Machine-learning estimates, not calculations

## trigonal Ag2F(10-10) deposited on tetragonal Pt2Si(112)
surrogate r²SCAN+rVV10 results
work of separation: 1.97 J/m²

## tetragonal Ba3In2O6(001) deposited on cubic ZnTe(100)
surrogate r²SCAN+rVV10 results
work of separation: 0.91 J/m²

## tetragonal ZnSnSb2(110) deposited on cubic AlSb(110)
surrogate r²SCAN+rVV10 results
work of separation: 1.43 J/m²

## tetragonal Ba2ZrS4(001) deposited on cubic SrF2(111)
surrogate r²SCAN+rVV10 results
work of separation: 0.43 J/m²

## cubic Al(111) deposited on cubic Rb2S(111)
surrogate r²SCAN+rVV10 results
remark: this method failed a lab check: work of separation
work of separation: 0.27 J/m²

## cubic ThRh3(110) deposited on tetragonal NbAs(001)
surrogate r²SCAN+rVV10 results
work of separation: 4.95 J/m²

## I-4 Cu2ZnSnSe4(100) on Fm-3m LiF(100)
surrogate r²SCAN+rVV10 results
work of separation: 0.11 J/m²

## I41/amd Sn(100) on P4/nmm SnO(001)
surrogate r²SCAN+rVV10 results
remark: this method failed a lab check: work of separation
work of separation: 0.35 J/m²